Surrogate-model predictions (not first-principles results)

With ML-r2SCAN, we obtain for rhombohedral Nb₇V (R3̄m, no. 166) a C11 of 220 GPa.
Calculations on Ca2Au3Si (Pmm2) with ML-r2SCAN yield a C11 of 108 GPa.
With ML-r2SCAN+U, we obtain for trigonal Rb₂FeF₉ (P3̄m1, no. 164) a C11 of 35 GPa.
With ML-r2SCAN+U, we obtain for rhombohedral GeCo(PO₄)₂ (R3̄, no. 148) a C11 of 169 GPa.
Calculations on tetragonal PtCuZn₆ (P4/mmm, no. 123) with ML-r2SCAN yield a C11 of 175 GPa.
With ML-r2SCAN, we obtain for cubic Y₉Al₂Zn₆Ga₃Pt (F4̄3m, no. 216) a C11 of 127 GPa.
Calculations on Sr2In3Bi3 (Pmmm) with ML-r2SCAN+rVV10 yield a C11 of 58 GPa.
Calculations on orthorhombic Ca₂Pt₂In (Immm, no. 71) with ML-r2SCAN yield a C11 of 148 GPa.
With ML-r2SCAN, we obtain for PrYO2Te (I4mm) a C11 of 183 GPa.
Calculations on rhombohedral Ge₃S₅ (R3̄m, no. 166) with ML-r2SCAN+rVV10 yield a C11 of 131 GPa.
Calculations on Ag5Sc (C2/m) with ML-r2SCAN yield a C11 of 136 GPa.
Calculations on tetragonal La₉Au₂Zn (P4/mmm, no. 123) with ML-r2SCAN yield a C11 of 58 GPa.
With ML-r2SCAN+rVV10, we obtain for tetragonal CsIBr₃ (I4/mmm, no. 139) a C11 of 25 GPa.
Calculations on tetragonal Zr₄MnTi (I422, no. 97) with ML-r2SCAN yield a C11 of 134 GPa.
With ML-r2SCAN, we obtain for monoclinic MgPd₂Si₂ (Cm, no. 8) a C11 of 171 GPa.
With ML-r2SCAN+U, we obtain for Na14Mn2O9 (P-3) a C11 of 106 GPa.